a-Te$_{25}$Se$_{75}$ | ML-r2SCAN+D3 (remark: a learned potential made the glass) | formation energy: 0.09 eV/atom
P$_2$RaSi$_2$ [P4$_3$2$_1$2] | ML-r2SCAN+rVV10 | average linear thermal expansivity at T = 300 K: 9.5 ppm/°C
LaRu$_2$ (100) [Fd$\bar{3}$m]/SnO$_2$ (100) [P4$_2$/mnm] | ML-r2SCAN+rVV10 (remark: this method failed a lab check) | work per unit area to separate the interface into two free surfaces: 3.15 J/m^2
a-Si$_{0.58}$Ba$_{0.31}$Zr$_{0.11}$O$_{1.188}$N$_{0.335}$ | ML-r2SCAN with HSE06's shift (remark: a learned potential made the glass; this method failed a lab check) | estimated Tauc bandgap E$_g$: 4.39 eV
Al0.5625Ga0.4375As0.125P0.875/GaP on GaP(001) | ML-HSE06+SOC (remark: this method failed a lab check) | conduction band step from Al$_{0.5625}$Ga$_{0.4375}$As$_{0.125}$P$_{0.875}$ to GaP: 0.34 eV
In$_2$RaSe$_2$Te(11$\bar{2}$) [Cc] | ML-r2SCAN+rVV10 | E$_{surf}$: 0.46 J/m^2
GeO$_2$ (01$\bar{1}$1) [P3$_1$21]/BaMoO$_4$ (001) [I4$_1$/a] interface | ML-r2SCAN+rVV10 with HSE06 band edges | valence band step from BaMoO$_4$ to GeO$_2$: -0.28 eV
a-Si$_{0.47}$La$_{0.45}$Mg$_{0.08}$O$_{1.212}$N$_{0.322}$ | an ML model of a learned potential | mass density (ρ): 4.67 g/cm3
FeO$_6$SbZr [P4$_2$nm] | ML-r2SCAN+U (remark: without LO-TO splitting) | highest-frequency Γ mode without LO–TO splitting: 784 1/cm
BaH$_8$Mg$_2$Os(001) [P4$_2$/mmc], from the bulk band edges | ML-r2SCAN | E$_{vac}$ − E$_{VBM}$: 4.28 eV
Al$_5$Mn$_2$ [P$\bar{1}$] | ML-r2SCAN | plasma frequency: 2.21 eV
Sc4Mg [I4/m], Sc and Mg on each other's sites, charge: 0 | ML-r2SCAN | ΔE for site exchange of a nearby atom pair: 0.40 eV
Li$_2$O$_8$SbSiTa(11$\bar{2}$6) [R3], from the bulk band edges | ML-r2SCAN | E$_{vac}$ − E$_{VBM}$: 8.04 eV
Mo$_2$C (010) [Pbcn] on a ZnS (100) [F$\bar{4}$3m] substrate | ML-r2SCAN+rVV10 with HSE06 band edges (remark: this method failed a lab check) | E$_c$ − E$_F$ at the interface: 1.58 eV
Bi$_2$Hg$_2$In [I4mm] | ML-r2SCAN+rVV10 | estimated E$_g$: 0.00 eV
a-La$_{0.41}$Al$_{0.37}$Si$_{0.22}$O$_{1.151}$N$_{0.306}$ | ML-r2SCAN (remark: a learned potential made the glass) | formation energy: -2.91 eV/atom